Surrogate-model predictions for possibly hypothetical materials (not calculations):

CuRbSSe2Ti (P2_1/m) / ML-r2SCAN shifted to the HSE06 gap / static electronic birefringence 0.98
LuBO3 (lutetium borate) (P-1) / ML-r2SCAN / K/μ 2.19
Ce2CuLaN4 (Cmcm) / ML-r2SCAN / predicted derivative of the band gap with respect to ln V 0.06 eV
Ba4OCl6 (barium oxychloride) (P6_3mc) / ML-HSE06 / electronic polarisability 30.4 Å³ per formula unit
YbCo2Pb2 (I4/mmm) / ML-r2SCAN / cohesive energy of the solid 3.38 eV per atom
Cd2SeTe (R3m), at 300 kelvin / ML-r2SCAN+rVV10 / heat-capacity-weighted anharmonic linewidth (% of frequency) 3.10
Cs2ZrF6 (cesium hexafluorozirconate) (P-62m) / ML-r2SCAN shifted to the HSE06 gap / absorption threshold for vertical transitions at α = 10 μm⁻¹ 9.30 eV
HoCrUS6 (P-31c) / ML-r2SCAN+U / splitting between the top valence band and the next same-spin band 0.006 eV
Au2Pt9Zn (P4/mmm) / ML-r2SCAN / crystallographic density D_x 19.5 g cm⁻³
SeTe3Zn4 (P-43m), Se_Zn / ML-r2SCAN+rVV10 with HSE06 band edges (remark: further charges may be stable) / donor ionization energy (+1/0) 1.88 eV
BaCo4In2Y (Pmm2) / ML-r2SCAN / K/μ 1.97
InAs–Al0.375Ga0.625As0.4375Sb0.5625 heterointerface, pseudomorphic on In0.125Al0.875Sb(001) / ML-HSE06 + spin-orbit coupling / predicted bandgap of InAs 0.176 eV